Surrogate-model predictions

{"compound": "niobium tetratelluride (100) (P4/mcc)/lanthanum monosulfide (100) (Fm-3m) interface", "method": "ML-r2SCAN+rVV10", "work of separation [J/m²]": 1.25}
{"compound": "TaN-terminated ditantalum nitride (10−11) (ε-Fe2N structure) covered by rhodium (111)", "method": "ML-r2SCAN+rVV10", "remark": "this method has passed no lab check, and failed one on pairs that react", "work of separation [J/m²]": 3.96}
{"compound": "ditantalum boride (001) (I4/mcm)/molybdenum dioxide (100) (P42/mnm) interface", "method": "ML-r2SCAN+rVV10", "work of separation [J/m²]": 3.69}
{"compound": "VIr3 (100) (Pm-3m)/silver (100) (Fm-3m) interface", "method": "ML-r2SCAN+rVV10", "work of separation [J/m²]": 3.61}
{"compound": "aluminum fluoride (10-14) (R-3c)/barium titanate (110) (P4mm) interface", "method": "ML-r2SCAN+rVV10", "work of separation [J/m²]": 1.67}
{"compound": "tantalum triselenide (001) (P21/m)/tantalum arsenide (001) (I41md) interface", "method": "ML-r2SCAN+rVV10", "work of separation [J/m²]": 2.7}
{"compound": "potassium peroxide (010) (Cmce)/osmium diantimonide (101) (Pnnm) interface", "method": "ML-r2SCAN+rVV10", "work of separation [J/m²]": 0.85}
{"compound": "nickel ferrite (100) (Imma) [spinel (110)]/strontium stannate (001) (Pnma) interface", "method": "ML-r2SCAN+rVV10", "work of separation [J/m²]": 3.09}
{"compound": "titanium (10-10) (P63/mmc)/titanium dioxide (101) (I41/amd) interface", "method": "ML-r2SCAN+rVV10", "remark": "this method failed a lab check: work of separation", "work of separation [J/m²]": 3.37}
{"compound": "NdCd (100) (Pm-3m)/Pt2Ge (10-10) (P-62m) interface", "method": "ML-r2SCAN+rVV10", "work of separation [J/m²]": 4}
{"compound": "MnPd (110) (P4/mmm)/diiron boride (101) (I4/mcm) interface", "method": "ML-r2SCAN+rVV10", "work of separation [J/m²]": 3.3}
{"compound": "tantalum carbide (100) (Fm-3m)/trititanium aluminide (10-10) (P63/mmc) interface", "method": "ML-r2SCAN+rVV10", "work of separation [J/m²]": 3.27}
{"compound": "Nb5Te4 (100) (I4/m)/germanium monosulfide (001) (Pnma) interface", "method": "ML-r2SCAN+rVV10", "remark": "this method failed a lab check: work of separation", "work of separation [J/m²]": 0.77}
{"compound": "P-6m2 ZrTe(10-11) on P42/mnm TiO2(100)", "method": "ML-r2SCAN+rVV10", "remark": "this method failed a lab check: work of separation", "work of separation [J/m²]": 1.65}
{"compound": "lanthanum monotelluride (100) (Fm-3m)/iridium oxide (101) (P42/mnm) interface", "method": "ML-r2SCAN+rVV10", "work of separation [J/m²]": 2.97}
{"compound": "Pnma HfSi(001) on Pnma YF3(101)", "method": "ML-r2SCAN+rVV10", "remark": "this method failed a lab check: work of separation", "work of separation [J/m²]": 0.85}